1. ordered ScInSe₀.₅S₂.₅ (I4/m), S vacancy: ML-HSE06 (remark: further charges may be stable) E(0/-1) - E_VBM 1.9 eV
2. N₂O₆Pd (P2₁/c), Sb on the O site: ML-r2SCAN+rVV10 with HSE06 band edges (remark: further charges may be stable) E(0/-1) - E_VBM 2.3 eV
3. AsBBa₃O₃ (P6₃/mmc), C on the As site: ML-HSE06 (remark: further charges may be stable) E(0/-1) - E_VBM 1.4 eV
4. O₂₅P₆Si₅ (R3̄), Al on the Si site: ML-HSE06 (remark: further charges may be stable) E(0/-1) - E_VBM 0.7 eV